Surrogate-model predictions

crystal	symmetry	case	functional	remark	result
diamond cubic Si	-	K_i defect next to Au on the Si sublattice	ML-estimated HSE06	shallow levels aren't counted	0/-1 charge-state transition energy above the VBM 0.84 eV
zinc-blende InP	-	Li substituting for In and Sb at a site normally held by In on neighbouring sites	ML-predicted HSE06	-	binding energy for Li_In(-2) + Sb_In(+2) → Li_In–Sb_In(0) 1.19 eV
wurtzite AlN	-	V_N defect as a nearest neighbour of one Mn atom in place of a host Al atom	estimated HSE06	shallow levels aren't counted	E(+2/+1) − E_VBM 1.15 eV
LaAlO3	-	interstitially diffusing H in the -1 charge state, rhombohedral	ML-predicted r2SCAN	-	migration barrier 0.93 eV
HfZrO4	Pc	extra Cu atom between lattice sites paired with Ti on the Hf sublattice at nearest-neighbour distance, an ordered alloy	surrogate HSE06	-	stabilization energy of the pair in Ti_Hf(-1) + Cu_i(0) → Ti_Hf–Cu_i(-1) 0.79 eV
wurtzite BeO	-	Se_O-K_i complex	ML-HSE06	shallow levels aren't counted	+2/+1 thermodynamic level (from VBM) 1.16 eV
4H-SiC	-	As_Si substitutional defect next to one Lu atom in place of a host Si atom	estimated HSE06	-	energy released by the reaction As_Si(+1) + Lu_Si(-1) → As_Si–Lu_Si(0) 0.45 eV
bixbyite In2O3	-	interstitial N immediately neighbouring Te substituting for O	ML-HSE06	-	binding energy (Fermi level at mid-gap) 0.14 eV